# Properties predicted by machine learning for possibly hypothetical materials (not first-principles results)

- La6Ru2Ga [C2/m]: ML-DFT-r2SCAN dip reflectance 53.9 %
- Zn9IrRh2 [No. 162]: ML-DFT-r2SCAN interband imaginary permittivity ε″ at 1 eV 32.2
- SnTe [No. 129], substitutional P impurity at the Sn site (PSn), in the growth that favours it most: ML-r²SCAN+rVV10 with HSE06 band edges (remark: further charges may be stable) defect formation energy of the -1 charge state for EF at the valence band edge 1.38 eV
- NbPt12Sn3 [P4/mmm]: ML-DFT-r2SCAN Poisson's ratio (μ) 0.357
- Hf2BiAs [No. 194]: ML-DFT-r2SCAN fraction of daylight transmitted by a 10-nm-thick film 27.9 %
- KNaTiF6 [No. 14]: ML-DFT-r2SCAN Debye temperature from the first moment of the phonon density of states 508 K
- MgZrAgZn [No. 47]: ML-DFT-r2SCAN interband imaginary permittivity ε″ at 0.5 eV 42.8
- Mg4Mn2Ir7Pt7 [No. 65]: ML-DFT-r2SCAN cohesive energy 5.57 eV atom⁻¹